Machine-learning estimates, not calculations

- LaSn$_3$(100) grown on Nb$_3$Pt(100): surrogate r2SCAN+rVV10 interfacial work of separation 3 J/m²
- Co$_2$Al$_9$(001) grown on Si(100): surrogate r2SCAN+rVV10 (remark: this method failed a lab check: work of separation) interfacial work of separation 2.8 J/m²
- Cr$_2$AlC(10$\bar{1}$0) grown on CsF(100): surrogate r2SCAN+rVV10 (remark: this method failed a lab check: work of separation) interfacial work of separation 0.5 J/m²
- Fm-3m Co(111) on F-43m YNiSb(100): surrogate r2SCAN+rVV10 (remark: this method failed a lab check: work of separation) interfacial work of separation 2.3 J/m²
- Al(001)/Al-terminated γ-LiAlO2-structured LiAlO$_2$(101): surrogate r2SCAN+rVV10 (remark: this method failed a lab check: a work of adhesion's change between two substrates) interfacial work of separation 1.3 J/m²
- Ti$_3$Se$_4$(10$\bar{1}$0) grown on HfS$_3$(001): surrogate r2SCAN+rVV10 (remark: this method failed a lab check: work of separation) interfacial work of separation 1.5 J/m²
- V$_3$Sn(100) grown on HgF$_2$(100): surrogate r2SCAN+rVV10 (remark: this method failed a lab check: work of separation) interfacial work of separation 3.5 J/m²
- C2/m TiO(20-1) on Fddd TiSi2(001): surrogate r2SCAN+rVV10 interfacial work of separation 2.7 J/m²
- hexagonal NbN(10$\bar{1}$0) grown on YB$_2$(11$\bar{2}$0): surrogate r2SCAN+rVV10 interfacial work of separation 2.2 J/m²
- Cu$_3$Ge(001) grown on Cr$_5$B$_3$(001): surrogate r2SCAN+rVV10 interfacial work of separation 4.2 J/m²
- AlB2-type YSi$_2$(11$\bar{2}$0) grown on V$_2$MoO$_8$(010): surrogate r2SCAN+rVV10 (remark: this method failed a lab check: work of separation) interfacial work of separation 2.5 J/m²
- Nb$_3$Si$_2$(100) grown on LaRh(111): surrogate r2SCAN+rVV10 interfacial work of separation 3 J/m²
- La$_2$O$_2$Se(0001) grown on Li$_2$O(111): surrogate r2SCAN+rVV10 interfacial work of separation 0.5 J/m²
- Ni(001)/scheelite-structured PbWO$_4$(101): surrogate r2SCAN+rVV10 (remark: this method failed a lab check: a work of adhesion's change between two substrates) interfacial work of separation 1 J/m²
- YB$_6$(111) grown on ThP(100): surrogate r2SCAN+rVV10 interfacial work of separation 1.5 J/m²
- YRh$_2$(110) grown on CaZn$_2$P$_2$(0001): surrogate r2SCAN+rVV10 (remark: this method failed a lab check: work of separation) interfacial work of separation 2.3 J/m²
- bcc W(100) grown on CsPbCl$_3$(100): surrogate r2SCAN+rVV10 (remark: this method failed a lab check: work of separation) interfacial work of separation 1.6 J/m²
- Pm-3m HfIr3(111) on Fm-3m KBr(100): surrogate r2SCAN+rVV10 (remark: this method failed a lab check: work of separation) interfacial work of separation 0.6 J/m²
- Cmcm YGe(111) on Fm-3m SrF2(111): surrogate r2SCAN+rVV10 (remark: this method failed a lab check: work of separation) interfacial work of separation 0.8 J/m²
- hexagonal GaN(0001)A grown on Er$_2$O$_2$Se(0001): surrogate r2SCAN+rVV10 interfacial work of separation 2.2 J/m²
- Pnnm NiSb2(010) on Cmc21 K2Se3(010): surrogate r2SCAN+rVV10 (remark: this method failed a lab check: work of separation) interfacial work of separation 0.5 J/m²
- SiO$_2$(001) [P4$_1$2$_1$2] grown on Ge$_3$N$_4$(10$\bar{1}$0): surrogate r2SCAN+rVV10 interfacial work of separation 1.9 J/m²
- P63/mmc PtSn(10-11) on P4/mbm Ta3B2(100): surrogate r2SCAN+rVV10 interfacial work of separation 3.7 J/m²
- TaSi$_2$(0001) grown on Bi$_3$Se$_4$(0001): surrogate r2SCAN+rVV10 interfacial work of separation 1.4 J/m²
- YNiSb(110) grown on AlGaAs$_2$(100) [zincblende (110)]: surrogate r2SCAN+rVV10 interfacial work of separation 1.5 J/m²
- I4/mcm Cr5B3(112) on Fm-3m BaF2(111): surrogate r2SCAN+rVV10 (remark: this method failed a lab check: work of separation) interfacial work of separation 1 J/m²
- ScSi(111) grown on AlNbO$_4$(001): surrogate r2SCAN+rVV10 (remark: this method failed a lab check: work of separation) interfacial work of separation 0.8 J/m²
- P213 PdGa(111) on R-3m Bi2Te3(0001): surrogate r2SCAN+rVV10 (remark: this method failed a lab check: work of separation) interfacial work of separation 0.9 J/m²
- Pm-3m TiRu(100) on Fm-3m YH2(111): surrogate r2SCAN+rVV10 interfacial work of separation 3.1 J/m²
- NbC(100) grown on KLaO$_2$(0001): surrogate r2SCAN+rVV10 (remark: this method failed a lab check: work of separation) interfacial work of separation 0.3 J/m²
- P63/mcm Nb5N6(10-10) on P21/c Pd7Se2(10-1): surrogate r2SCAN+rVV10 interfacial work of separation 3.1 J/m²
- La$_2$TiO$_5$(100) grown on ScF$_3$(110): surrogate r2SCAN+rVV10 interfacial work of separation 1.9 J/m²